Machine-learning estimates, not calculations

When a complex of an interstitial Be atom and the Ti_Si substitutional defect at nearest-neighbour separation in β-Si3N4 is calculated with ML-estimated HSE06 (remark: shallow levels aren't counted), the transition level above valence band (+2/+1) is 1.93 eV.
When the Be_Si-Sn_Si pair in diamond cubic Si is calculated with estimated HSE06 (remark: shallow levels aren't counted), the transition level for -1/-2 relative to the VBM is 0.4 eV.
We ran surrogate HSE06 on the 1NN complex of one Nb atom in place of a host Ga atom with substitutional B on the Ga site in wurtzite GaN (remark: shallow levels aren't counted) and found that its location of ε(+1/0) above the valence band edge is 2.65 eV.
We ran ML-HSE06 on Si on O's site next to Sr on Hf's site in monoclinic HfO2 (remark: shallow levels aren't counted) and found that its location of ε(-3/-4) above the valence band edge is 4.3 eV.
We ran surrogate HSE06 on As on the Ga sublattice with a single Mn interstitial as its nearest neighbour in zinc-blende GaAs (remark: shallow levels aren't counted) and found that its ε(+2/+1) − E_V is 0.3 eV.
When a complex of a Fe atom occupying an Al site and P on the N site in wurtzite AlN is calculated with surrogate HSE06 (remark: shallow levels aren't counted), the thermodynamic charge transition level (+3/+2) from the valence band is 0.32 eV.
We ran ML-predicted HSE06 on one Al atom in place of a host Ge atom as a nearest neighbour of Zn at a site normally held by Ge in rutile GeO2 (remark: shallow levels aren't counted) and found that its thermodynamic -2/-3 level above the valence band is 1.83 eV.
We ran ML-HSE06 on Hf on Sc's site next to S on O's site in bixbyite Sc2O3 (remark: shallow levels aren't counted) and found that its +1/0 thermodynamic level (from VBM) is 4.95 eV.
When a F interstitial beside Al in place of one Sn atom in cassiterite (SnO2) is calculated with surrogate HSE06 (remark: shallow levels aren't counted), the transition level above valence band (+1/0) is 0.28 eV.
When a single Na interstitial adjacent to the C_N substitutional defect in BN (F-43m) is calculated with estimated HSE06 (remark: shallow levels aren't counted), the ε(+1/0) referenced to the valence band edge is 0.34 eV.
When the W_Zr substitutional defect paired with one Cl atom in place of a host O atom at nearest-neighbour distance in monoclinic ZrO2 is calculated with ML-estimated HSE06 (remark: shallow levels aren't counted), the -1/-2 level relative to the VBM is 5 eV.
We ran estimated HSE06 on interstitial cobalt beside a C_i interstitial in zinc-blende ZnSe (remark: shallow levels aren't counted) and found that its transition level above valence band (+1/0) is 1.43 eV.
When the Na_Mg-Re_Mg complex in rock-salt MgO is calculated with ML-predicted HSE06 (remark: shallow levels aren't counted), the transition level above valence band (-1/-2) is 6.35 eV.
When a complex of an As_Y substitution and interstitial N in bixbyite Y2O3 is calculated with surrogate HSE06 (remark: shallow levels aren't counted), the -3/-5 level, VBM-referenced is 5.16 eV.
When Ge on C's site next to interstitial Mn in diamond (C) is calculated with ML-predicted HSE06 (remark: shallow levels aren't counted), the transition level above valence band (+2/+1) is 1.72 eV.
We ran estimated HSE06 on interstitial Li immediately neighbouring substitutional Hf on the Al site in θ-Al2O3 (remark: shallow levels aren't counted) and found that its transition level above valence band (+2/0) is 4.92 eV.
When a single Fe atom replacing W as a nearest neighbour of Mo at a site normally held by W in 2H-WS2 (P63/mmc) is calculated with ML-predicted HSE06 (remark: shallow levels aren't counted), the thermodynamic charge transition level (0/-2) from the valence band is 0.97 eV.
When Y at a site normally held by Zr in the first coordination shell of substitutional Cu on the Zr site in HfZrO4 (Pc) (an ordered alloy) is calculated with ML-estimated HSE06 (remark: shallow levels aren't counted), the 0/-1 charge-state transition energy above the VBM is 0.89 eV.
We ran surrogate HSE06 on O at a site normally held by C immediately neighbouring F occupying one Si site in 4H-SiC (remark: shallow levels aren't counted) and found that its 0/-1 level relative to the VBM is 2.2 eV.
When the Li_i-Na_i complex in low quartz (SiO2) is calculated with estimated HSE06 (remark: shallow levels aren't counted), the thermodynamic +2/0 level above the valence band is 5.12 eV.
When the 1NN complex of Ga occupying one P site with Te occupying one P site in zinc-blende InP is calculated with ML-estimated HSE06 (remark: shallow levels aren't counted), the location of ε(0/-1) above the valence band edge is 0.91 eV.
When the nearest-neighbour pair of I on the O sublattice and W substituting for Be in alpha-BeO is calculated with estimated HSE06 (remark: shallow levels aren't counted), the +4/+3 thermodynamic level (from VBM) is 1.48 eV.
When a complex of a Se atom occupying a Te site and Sn on the Zn site in zinc-blende ZnTe is calculated with ML-estimated HSE06 (remark: shallow levels aren't counted), the ε(+2/0) referenced to the valence band edge is 0.83 eV.
We ran estimated HSE06 on the 1NN complex of an interstitial Co atom with a single H interstitial in molybdenite (MoS2) (P63/mmc) (remark: shallow levels aren't counted) and found that its transition level above valence band (+2/0) is 0.43 eV.